Estimated by a model fitted to DFT

| Compound | Functional | Remark | Interfacial work of separation [J/m²] |
|---|---|---|---|
| hexagonal LiPd (10-10) on cubic tantalum carbide (100) | ML-estimated r2SCAN+rVV10 | - | 2.5 |
| fcc lead (100) on orthorhombic RbO (011) | ML-estimated r2SCAN+rVV10 | this method failed a lab check: work of separation | 0.4 |
| pyrochlore lanthanum zirconate (110) on half-Heusler YNiSb (110) | ML-estimated r2SCAN+rVV10 | - | 1.1 |
| CsCl-type TmTl (111) on orthorhombic IrGe (001) | ML-estimated r2SCAN+rVV10 | - | 2.9 |
| orthorhombic vanadium monoboride (010) on rhombohedral diyttrium carbide (0001) | ML-estimated r2SCAN+rVV10 | - | 3.4 |
| rhombohedral PdCoO<sub>2</sub> (0001) on cubic YMg (100) | ML-estimated r2SCAN+rVV10 | - | 5.7 |
| tetragonal InGaAs<sub>2</sub> (100) [zincblende (110)] on tetragonal lanthanum oxychloride (001) | ML-estimated r2SCAN+rVV10 | - | 0.4 |
| rhombohedral sodium yttrium sulfide (10-14) on defect chalcopyrite zinc indium selenide (100) | ML-estimated r2SCAN+rVV10 | - | 0.3 |
| NaCl-type ThGe (100) on cubic V<sub>3</sub>Ge (100) | ML-estimated r2SCAN+rVV10 | - | 2.5 |
| tetragonal FeNi (101) on cubic YPd<sub>3</sub> (111) | ML-estimated r2SCAN+rVV10 | - | 3.2 |
| R-3 Mo3Te4(10-11) on Ibam Ba2ZnSb2(010) | ML-estimated r2SCAN+rVV10 | this method failed a lab check: work of separation | 0.9 |
| bcc tantalum (110) on cubic TbHg (111) | ML-estimated r2SCAN+rVV10 | - | 3 |
| rutile ruthenium dioxide (110) on tetragonal Ti<sub>5</sub>Se<sub>4</sub> (100) | ML-estimated r2SCAN+rVV10 | - | 2.4 |
| cubic yttrium dihydride (111) on orthorhombic Zr<sub>3</sub>AlN (001) | ML-estimated r2SCAN+rVV10 | - | 2 |
| hexagonal molybdenum ditelluride (0001) on tetragonal Cu<sub>2</sub>HgSiTe<sub>4</sub> (001) | ML-estimated r2SCAN+rVV10 | - | 0.3 |
| Pm-3m PaIr3(100) on Pm-3m BaNbO3(110) | ML-estimated r2SCAN+rVV10 | - | 2.3 |